Estimates for ideal, clean interfaces

crystal, theory, remark, result
TiAl(101) deposited on TiTc(111), surrogate r²SCAN+rVV10, -, ideal work of separation (W_sep) 4.18 J/m^2
TaNi3(010) deposited on LaMg2(100), surrogate r²SCAN+rVV10, -, ideal work of separation (W_sep) 3.77 J/m^2
ZrIr3(100) deposited on Mg(0001), surrogate r²SCAN+rVV10, -, ideal work of separation (W_sep) 4.06 J/m^2
PdP2O6(010) deposited on PrOI(001), surrogate r²SCAN+rVV10, -, ideal work of separation (W_sep) 0.18 J/m^2
PrMg2(111) deposited on Ag(111), surrogate r²SCAN+rVV10, -, ideal work of separation (W_sep) 1.89 J/m^2
Cd(0001) on NiSi(011) (MnP structure), surrogate r²SCAN+rVV10, "this method has passed no lab check, and failed one on pairs that react", separation work 1.59 J/m^2
TiC(100) deposited on Pt(110), surrogate r²SCAN+rVV10, -, ideal work of separation (W_sep) 3.24 J/m^2
CrCl3(0001) deposited on CaPtF6(01-12), surrogate r²SCAN+rVV10, -, ideal work of separation (W_sep) 0.24 J/m^2
NiTe2(0001) deposited on MgAu(100), surrogate r²SCAN+rVV10, -, ideal work of separation (W_sep) 1.49 J/m^2
LaGaO3(110) deposited on Li2O(111), surrogate r²SCAN+rVV10, -, ideal work of separation (W_sep) 0.86 J/m^2
Cu2GeTe3(010) deposited on ScGe2(010), surrogate r²SCAN+rVV10, -, ideal work of separation (W_sep) 1.18 J/m^2
NiSb(10-11) deposited on SnF4(001), surrogate r²SCAN+rVV10, this method failed a lab check: work of separation, ideal work of separation (W_sep) 0.59 J/m^2